Surrogate-model predictions

R-3m RbLaS2(10-14) on Pmn21 Te2SO7(010) was studied in estimated r2SCAN+rVV10, where its W_sep equals 0.25 J m-2.

Within estimated r2SCAN+rVV10, a film of YF3 (010) on BaZrN2 (001) is found to have a W_sep of 0.45 J m-2.

a film of Hf2Ge (112) on Co2AlSi2 (0001) was studied in estimated r2SCAN+rVV10, where its W_sep equals 3.25 J m-2.

a film of ErMg (111) on MgV2O6 (10-1) was studied in estimated r2SCAN+rVV10 (remark: this method failed a lab check: work of separation), where its W_sep equals 2.7 J m-2.

Within estimated r2SCAN+rVV10, a film of K3Sb (10-10) on ZnGa2O4 (111) is found to have a W_sep of 2.1 J m-2.

Within estimated r2SCAN+rVV10, P63/mmc Co(10-10) on Pnnm Zr2Se(110) is found to have a W_sep of 3.82 J m-2.

Within estimated r2SCAN+rVV10, a film of Zr (0001) on Ti-terminated Ti2SnC (0001) (remark: this method has passed no lab check, and failed one on pairs that react) is found to have a W_sep of 3.92 J m-2.

a film of Os (0001) on Ti2N (111) was studied in estimated r2SCAN+rVV10 (remark: this method has passed no lab check, and failed one on pairs that react), where its W_sep equals 4.16 J m-2.